Estimated by a model fitted to DFT

ZrSi (001) [Cmcm]/MgGeN2 (010) [Pna2_1] junction by ML-r2SCAN+rVV10 (remark: this method failed a lab check: work of separation) => ideal work of separation 2.14 J m-2
I4/mcm TiSb2(112) on P63mc ZnO(0001)B by ML-r2SCAN+rVV10 (remark: this method failed a lab check: work of separation) => ideal work of separation 1.62 J m-2
Pnma Sr2Sn(101) on P-3m1 CaZn2P2(0001) by ML-r2SCAN+rVV10 => ideal work of separation 1.17 J m-2
TiC (100) [Fm-3m]/AlN (10-10) [P6_3mc] junction by ML-r2SCAN+rVV10 (remark: this method failed a lab check: work of separation) => ideal work of separation 1.55 J m-2
Cmcm ZrSi(111) on Im-3m W(110) by ML-r2SCAN+rVV10 => ideal work of separation 4.28 J m-2
SrPd5 (11-21) [P6/mmm]/Mg4Nb2O9 (0001) [P-3c1] junction by ML-r2SCAN+rVV10 (remark: this method failed a lab check: work of separation) => ideal work of separation 1.15 J m-2
CdP2 (110) [Pna2_1]/SrZnF4 (001) [I4_1/a] junction by ML-r2SCAN+rVV10 => ideal work of separation 0.64 J m-2
PdCoO2 (01-15) [R-3m]/Nb21S8 (110) [I4/m] junction by ML-r2SCAN+rVV10 => ideal work of separation 4.28 J m-2
Fm-3m Pt(111) on Pm-3m BaSnO3(110) by ML-r2SCAN+rVV10 (remark: this method failed a lab check: work of separation) => ideal work of separation 1.59 J m-2
BaCu2Se2 (101) [Pnma]/GeSb2Te4 (0001) [R-3m] junction by ML-r2SCAN+rVV10 => ideal work of separation 0.39 J m-2
WC (10-10) [P-6m2]/CaPdF6 (11-20) [R-3] junction by ML-r2SCAN+rVV10 (remark: this method failed a lab check: work of separation) => ideal work of separation 1.26 J m-2
Im-3m Li(100) on P21/c HfO2(10-1) by ML-r2SCAN+rVV10 (remark: this method failed a lab check: work of separation) => ideal work of separation 1.55 J m-2
Li(110) on Ta2O5(111) (B-type pentoxide structure) by ML-r2SCAN+rVV10 (remark: this method failed a lab check: a work of adhesion's change between two substrates) => ideal work of separation 1.87 J m-2
Pm-3m Cu3Au(111) on Pm-3m VIr3(111) by ML-r2SCAN+rVV10 => ideal work of separation 4.26 J m-2
Ta2C (01-11) [P-3m1]/ScPd3 (110) [Pm-3m] junction by ML-r2SCAN+rVV10 => ideal work of separation 3.8 J m-2
WSi2 (001) [I4/mmm]/K2O (111) [Fm-3m] junction by ML-r2SCAN+rVV10 (remark: this method failed a lab check: work of separation) => ideal work of separation 0.5 J m-2